Predictions of a model fitted to DFT for real and hypothetical materials (not simulated directly):

SrAl2As2O7(01-18) surface (space group R32) by ML-r2SCAN -> valence band maximum below the vacuum level 5.75 eV
Cr-Mn-Co compound Cr2MnCo5 (space group I4/mmm) by ML-r2SCAN -> free-carrier plasma frequency 3.50 eV
crystalline Ta3MoN4 on amorphous Al2O3 with 7 O/nm² between them by ML-r2SCAN (remark: a learned potential made the glass; this method failed a lab check) -> gate electrode EWF 5.76 eV
CaGa2SiAs4 (space group I-42m) by ML-r²SCAN+rVV10, quasi-harmonic to first order -> direction-averaged linear expansion coefficient α_L(300 K) computed with the r2SCAN functional 7.9 ppm/°C
Y-Zr-In-Cu compound Y6Zr5In2Cu11 (space group Pm) by ML-r2SCAN -> estimated band gap 0.00 eV
amorphous Cr57Ti32Y11 oxide by ML-r²SCAN with HSE06's shift (remark: a learned potential made the glass; this method failed a lab check) -> estimated optical band gap E_g from the Tauc plot 3.81 eV
fcc Au, Nb at infinite dilution by ML-r2SCAN -> impurity solution energy relative to its pure element 0.14 eV
amorphous Al70Zn30 oxide by ML-r²SCAN+rVV10 (remark: a learned potential made the glass) -> formation energy -2.80 eV atom⁻¹